Estimates for ideal, clean interfaces

Task: estimate the ML-estimated r2SCAN+rVV10 result for CuTe(001) grown on hexagonal NbN(10-10).
Answer: work of separation 0.37 J m⁻²

Q: What does ML-estimated r2SCAN+rVV10 give for LaGaO₃(100) grown on perovskite CaSnO₃(100)?
A: The work of separation is 3.25 J m⁻².

Q: What does ML-estimated r2SCAN+rVV10 give for ScPt(111) grown on LaMg₂(111)?
A: The work of separation is 2.63 J m⁻².

Q: What does ML-estimated r2SCAN+rVV10 give for V(110) on top of MgWO₄(010) (remark: this method failed a lab check: a work of adhesion's change between two substrates)?
A: The work of separation is 2.44 J m⁻².

Task: estimate the ML-estimated r2SCAN+rVV10 result for Cu(110) grown on CaMoO₄(101) (remark: this method failed a lab check: work of separation).
Answer: work of separation 0.9 J m⁻²

Task: estimate the ML-estimated r2SCAN+rVV10 result for C2 Ni5Ge3(100) on F-43m ScPtSb(100) (remark: this method failed a lab check: work of separation).
Answer: work of separation 2.65 J m⁻²

Q: What does ML-estimated r2SCAN+rVV10 give for Au(110) grown on BaSnO₃(100) (remark: this method failed a lab check: work of separation)?
A: The work of separation is 1.17 J m⁻².

Task: estimate the ML-estimated r2SCAN+rVV10 result for I4/m Ta4N5(001) on Fm-3m PaN(100).
Answer: work of separation 3.11 J m⁻²

Task: estimate the ML-estimated r2SCAN+rVV10 result for P63/mmc Zr2InN(0001) on I4/mcm CuAl2(211).
Answer: work of separation 3.67 J m⁻²

Task: estimate the ML-estimated r2SCAN+rVV10 result for AgMg(110) on top of B-terminated HfB₂(0001) (remark: this method has passed no lab check, and failed one on pairs that react).
Answer: work of separation 3.1 J m⁻²

Q: What does ML-estimated r2SCAN+rVV10 give for P63/mmc V2AlC(0001) on C2/c Ta6S(001)?
A: The work of separation is 4.43 J m⁻².

Task: estimate the ML-estimated r2SCAN+rVV10 result for Mo₃Si(110) grown on PrMg(110).
Answer: work of separation 3.15 J m⁻²